formula	functional	remark	work of separation [J/m²]
Sr(111) on ZrN(001) (rock salt structure)	ML-r2SCAN+rVV10	this method failed a lab check	1.06
Li(110) deposited on LaAlO₃(101̄4)	ML-r2SCAN+rVV10	this method failed a lab check	1.24
NiAl(110) on Nb2O5(100) (B-type pentoxide structure)	ML-r2SCAN+rVV10	this method failed a lab check	1.00
Cd(0001) deposited on Y₂SiO₅(1̄11)	ML-r2SCAN+rVV10	this method failed a lab check	0.66
Al(111) on Ti-ended Ti2AlC(0001) (211 MAX structure)	ML-r2SCAN+rVV10	this method failed a lab check	3.87
In(101) deposited on IrO₂(100)	ML-r2SCAN+rVV10	this method failed a lab check	2.54
TiN(001) deposited on TeO₂(101)	ML-r2SCAN+rVV10	this method failed a lab check	1.38
Ru(0001) on Ta3N5(011) (pseudobrookite structure)	ML-r2SCAN+rVV10	this method failed a lab check	2.24
Co(0001) deposited on Ti₂N(110)	ML-r2SCAN+rVV10	this method failed a lab check	3.60
Re(0001) deposited on BeO(112̄0)	ML-r2SCAN+rVV10	this method failed a lab check	0.91
Al(111) on Si2N2O(110) (sinoite structure)	ML-r2SCAN+rVV10	this method failed a lab check	1.65
Li(110) on PtSi(011) (MnP structure)	ML-r2SCAN+rVV10	this method failed a lab check	2.41
Mo(110) on ZrSi(111) (FeB structure)	ML-r2SCAN+rVV10	this method failed a lab check	4.05
Pb(111) deposited on ThO₂(111)	ML-r2SCAN+rVV10	this method failed a lab check	0.46
Be(0001) on Ta-ended TaN(10−11) (tungsten carbide structure)	ML-r2SCAN+rVV10	this method failed a lab check	3.71
Ag(001) deposited on Ta₂C(0001)	ML-r2SCAN+rVV10	this method failed a lab check	3.27